Surrogate-model predictions

monoclinic ZrO2 (P21/c), As on O's site next to a vacancy of O | surrogate HSE | binding energy (positive if they attract) (As_O(+3) + v_O(+2) → As_O–v_O(+5)): 0.17 eV
ferroelectric orthorhombic hafnium dioxide, N–vacancy defect pair ($\mathrm{N_{i}}$–$\mathrm{V_{O}}$) | ML-predicted HSE | binding energy (positive if they attract) (v_O(+1) + N_i(-1) → v_O–N_i(0)): 1.61 eV
diamond cubic elemental silicon (Fd-3m), O–Mg defect pair ($\mathrm{O_{i}}$–$\mathrm{Mg_{Si}}$) | ML-HSE (remark: shallow levels aren't counted) | transition level above valence band (0/-1): 1.01 eV
Ga2O3 (C2/m), Ta migration by the interstitial mechanism, β-phase, charge +2 | ML-estimated HSE | migration barrier: 1.29 eV
wurtzite zinc(II) oxide, S hopping between interstitial positions, q=-2 | surrogate r²SCAN | migration barrier: 1.12 eV